Estimated by a model fitted to DFT

According to estimated HSE06, an arsenic atom occupying a nitrogen site paired with yttrium on the gallium site in wurtzite GaN (space group P63mc) has an energy lowering upon pairing, As_N(+1) + Y_Ga(0) + 3 h⁺ → As_N–Y_Ga(+4) of 0.01 eV. At the surrogate HSE level, P on Si's site next to interstitial vanadium (V, which isn't a vacancy) in α-quartz SiO2 (space group P3221) shows a pair binding energy (energy cost of separating the pair) for P_Si′ + vanadium_i^{×} → (P_Si–vanadium_i)′ of 1.55 eV. At the ML-estimated HSE06 level, the Cl_C-S_C complex in 3C-SiC shows a stabilization energy of the pair in Cl_C(+2) + S_C(+2) → Cl_C–S_C(+4) of -1.71 eV. At the estimated HSE06 level, Na on Ga's site next to Zr on Ga's site in β-Ga2O3 shows a binding energy (positive if they attract) (Fermi level at the conduction band's bottom) of 1.02 eV. According to ML-estimated HSE06, substitutional Zn on the Si site and a single Sb atom replacing Si side by side in silicon has a binding energy of the 0 complex of 0.87 eV. At the ML-predicted HSE06 level, the B_Ge-Co_i complex in germanium shows a defect-pair binding energy for B_Ge(-1) + Co_i(+1) → B_Ge–Co_i(0) of 0.39 eV. At the estimated HSE06 level, the N_C-Co_i pair in cubic diamond (C) shows a binding energy associated with N_C(0) + Co_i(+1) → N_C–Co_i(+1) of 1.16 eV. According to ML-estimated HSE06, one Si atom in place of a host Zn atom next to the Ge_Zn substitutional defect in wurtzite ZnO (space group P63mc) has a E_B (neutral) of 0.06 eV. According to ML-estimated HSE06, an In_B substitution next to an extra, interstitial Co atom in zinc-blende BN has a binding energy (positive if they attract) (In_B(0) + Co_i(+2) → In_B–Co_i(+2)) of 0.19 eV. At the estimated HSE06 level, Zn at a site normally held by Al as a nearest neighbour of Be at an interstitial site in wurtzite AlN (space group P63mc) shows a complex binding energy, Zn_Al(-1) + Be_i(0) → Zn_Al–Be_i(-1) of 0.34 eV. According to ML-estimated HSE06, interstitial Be next to interstitial H in Si2N2O (space group Cmc21) has an energy lowering upon pairing, Be_i(+2) + H_i(+1) → Be_i–H_i(+3) of -1.23 eV. According to ML-HSE06, a nearest-neighbor pair of an O_i interstitial and a P atom occupying an O site in HfZrO4 (space group Pc) (an ordered alloy) has an energy released by the reaction P_O(+3) + O_i(-2) → P_O–O_i(+1) of 3.01 eV. According to surrogate HSE06, Sn occupying one Al site in the first coordination shell of one Li atom in an interstitial position in alpha-Al2O3 (space group R-3c) has a binding energy of the pair in charge state 0 of 0.88 eV. According to ML-HSE06, interstitial Zr adjacent to the Fe-on-Si substitution in ZrSiO4 (space group I41/amd) has a neutral complex dissociation energy of 6.51 eV. According to estimated HSE06, a nearest-neighbor pair of a N atom at an interstitial site and Ni at a Ge site in zinc-blende SiGe (space group F-43m) (an ordered alloy) has a pair binding energy (Ni_Ge(0) + N_i(+1) → Ni_Ge–N_i(+1)) of 1.09 eV. According to ML-HSE06, Mg on Zr's site next to interstitial Cl in monoclinic ZrO2 (space group P21/c) has a binding energy of the pair in charge state +1 of 1.28 eV. At the surrogate HSE06 level, a complex of substitutional aluminum on the indium sublattice and substitutional bromine on the oxygen sublattice in InGaZnO4 (space group P2/m) (an ordered alloy) shows a neutral-state association energy of 0.38 eV. At the surrogate HSE06 level, a Zr_Si substitution paired with a C_i interstitial in β-Si3N4 shows a pair binding energy (Zr_Si(0) + C_i(+1) → Zr_Si–C_i(+1)) of 0.64 eV. At the surrogate HSE06 level, one Ni atom in an interstitial position directly beside a single Ga atom replacing Sc in bixbyite Sc2O3 shows a binding energy of the neutral pair of 0.59 eV. At the ML-HSE06 level, a complex of Se substituting for O and Ta replacing a Hf atom in HfO2 (space group Pca21) shows a E_B (neutral) of 0.52 eV. According to surrogate HSE06, the nearest-neighbour pair of one Sr atom in place of a host Zn atom and F substituting for Se in zinc-blende ZnSe has a E_B (neutral) of 0.79 eV. At the ML-HSE06 level, a Be_i interstitial next to a Cu_i interstitial in zinc-blende GaAs shows a neutral binding energy of 0.79 eV. At the ML-HSE06 level, the Se_Sb-Si_Sb complex in zinc-blende GaSb shows a binding energy in the neutral charge state of 0.96 eV. At the ML-predicted HSE06 level, substitutional As on the Ca site with Se on the F sublattice as its nearest neighbour in CaF2 (space group Fm-3m) shows a reaction energy gain for As_Ca(+1) + Se_F(-1) → As_Ca–Se_F(0) of 2.54 eV. At the ML-predicted HSE06 level, Ag on Y's site next to I on O's site in bixbyite Y2O3 shows an energy released by the reaction Ag_Y(0) + I_O(+1) → Ag_Y–I_O(+1) of 2.15 eV. At the ML-predicted HSE06 level, one N atom in an interstitial position as a nearest neighbour of substitutional Re on the Mo site in bulk 2H-MoS2 shows a reaction energy gain for Re_Mo(+1) + N_i(-1) → Re_Mo–N_i(0) of 0.86 eV. At the surrogate HSE06 level, a complex of substitutional Y on the Ge site and substitutional Si on the O site at nearest-neighbour separation in rutile GeO2 shows a pair binding energy (Si_O(+2) + Y_Ge(-1) → Si_O–Y_Ge(+1)) of 1.57 eV. At the ML-predicted HSE06 level, Ge on Sn's site next to N on O's site in rutile SnO2 shows a charge-neutral pair binding energy of 0.09 eV. According to ML-HSE06, an Al_Zn substitution next to substitutional Be on the Zn sublattice in zinc-blende ZnS (space group F-43m) has a binding energy (positive if they attract) (Fermi level at the valence band's top) of 0.01 eV.